crystal & symmetry & system & theory & remark & result \\
\hline
Os solute in Ta at 600 K & - & - & ML-r2SCAN meta-GGA & - & free energy of solute segregation to grain boundaries -0.4 eV \\
tantalum aluminum silver sulfide TaAlAg8S8 & I-42d & (110) face & ML-r2SCAN+rVV10 & - & specific surface energy 0.5 J/m² \\
amorphous Si84Sr10Hf6 oxynitride with 44% N & - & - & ML-r2SCAN+rVV10 & a learned potential made the glass & E_form -2.1 eV per atom \\
ordered SrSe1.5S0.5 & P1 & - & ML-r2SCAN and r2SCAN+rVV10 & - & ε_∞ 6.4 \\
Lu2Ti9AsN3(0001) surface & P3m1 & - & ML-r2SCAN meta-GGA & - & specific surface energy 1.9 J/m² \\
hafnium zinc gallium phosphide Hf4ZnGaP2 & Fmm2 & - & ML-r2SCAN meta-GGA & - & compression modulus 142 GPa \\
aluminum copper oxide Al2Cu2O5 & C2/m & (001) face & ML-r2SCAN+U+rVV10 & - & IP 6.3 eV \\
BeO (10-10) with a CsO (010) overlayer & - & - & ML-r2SCAN+rVV10 & this method failed a lab check & work of separation per unit area 0.7 J/m² \\
CsNbO2F2 & P21/c & - & ML-r2SCAN meta-GGA & - & ε_∞ 3.2 \\
C12H9Br4NO2 & Cc & - & ML-HSE06 hybrid DFT & - & estimated bandgap 4.1 eV \\
amorphous Lu60Mg30Te6Pb4 oxide & - & - & ML-r2SCAN+rVV10 & a learned potential made the glass & elastic modulus (E) 109 GPa \\
yttrium bismuth neptunium oxide YBi2NpO8 & Cmmm & - & ML-r2SCAN meta-GGA & - & estimated bandgap 0.3 eV \\
Nb12PbGe3 & Fm-3 & - & ML-DFT-LDA & - & compression modulus 193 GPa \\
copper magnesium vanadium oxide CuMgV4O12 & C2 & - & ML-r2SCAN, quasi-harmonic to first order & - & mean linear thermal expansion coefficient at 300 K from r2SCAN 5 ×10⁻⁶ K⁻¹ \\
cesium mercury iodide Cs2Hg3I8 & Cm & - & ML-r2SCAN meta-GGA & - & ε_∞ 4.1 \\
fcc Pd & - & dilute Ni solute & ML-r2SCAN meta-GGA & - & ΔH_sol (elemental solute reference) 0.0 eV \\
bilayer InSiS3 & - & - & ML-r2SCAN+rVV10 & this method failed a lab check & separation energy per unit area 0.24 J/m² \\
Hf2Ga3 on a diamond (111) substrate & - & - & ML-r2SCAN meta-GGA & - & interface energy per unit area 3.1 J/m² \\
amorphous titanium lanthanum tellurium oxide (La/(Ti+La+Te) = 0.3, Te/(Ti+La+Te) = 0.18) & - & - & ML-r2SCAN+rVV10 & a learned potential made the glass & mass density 5.1 g/cm³ \\
C7H7N3 & Pca21 & - & ML-r2SCAN+rVV10 & - & conduction-band effective mass 4 mₑ \\
a-LuMgON (24.2 at.% Lu, 21.5 at.% Mg, 47.2 at.% O and 7.1 at.% N) & - & - & ML-r2SCAN with HSE06's shift & a learned potential made the glass; this method failed a lab check & estimated Tauc band gap 3.7 eV \\
body-centered cubic Nb & - & dilute Sb solute & ML-r2SCAN meta-GGA & - & ΔH_sol (elemental solute reference) -1.1 eV \\
Cs2KBaPb2Po(SO3)2F3 & P3m1 & - & ML-r2SCAN meta-GGA & - & heat of formation -2.1 eV per atom \\
Al & I-43m & dilute Mg solute & ML-r2SCAN meta-GGA & - & ΔH_sol (elemental solute reference) 0.3 eV \\
Au (001)/RuO2 (100) interface & - & - & ML-r2SCAN+rVV10 & this method failed a lab check & interface separation energy 1.1 J/m² \\
aluminum titanium nitride Al2Ti5N3 & R-3m & (10-17) face & ML-r2SCAN meta-GGA & - & specific surface energy 2.0 J/m² \\
V-Pd-Au compound V2PdAu & Fm-3m & (211) face & ML-r2SCAN meta-GGA & - & work function φ 4.2 eV \\
Ni (100) contact to 1L SnSe & - & - & ML-r2SCAN+rVV10 with HSE06 band edges & this method failed a lab check & E_c − E_F at the interface 0.5 eV \\
ScAsO4 & Cmmm & - & ML-r2SCAN, quasi-harmonic to first order & - & mean linear thermal expansion coefficient at 300 K from r2SCAN 7 ×10⁻⁶ K⁻¹ \\
Cr5SiS4 & I4/m & sulfur vacancy migration, path: the easiest & ML-r2SCAN on a learned potential's paths & - & migration barrier 1.5 eV \\
amorphous hafnium silicon lanthanum oxide (Si/(Hf+Si+La) = 0.3, La/(Hf+Si+La) = 0.09) & - & - & ML-r2SCAN meta-GGA & a learned potential made the glass & dielectric constant κ (static) 14 \\
amorphous silicon yttrium tantalum oxide (Y/(Si+Y+Ta) = 0.13, Ta/(Si+Y+Ta) = 0.12) & - & - & an ML model of a learned potential & - & mass density 3.2 g/cm³ \\